Neural-network predictions for real and hypothetical materials (not calculations).

ML-r2SCAN meta-GGA run on ScB₁₂ contact on ZnTe(110) finished: specific interfacial energy = 1.72 J/m^2
ML-r2SCAN meta-GGA run on Ta3B4 on diamond(111) finished: specific interfacial energy = 3.63 J/m^2
ML-r2SCAN meta-GGA run on Cu₂As contact on AlGaSb₂(001) finished: specific interfacial energy = 0.32 J/m^2
ML-r2SCAN meta-GGA run on Ti₃Rh₅ contact on GaAs(110) finished: specific interfacial energy = 0.79 J/m^2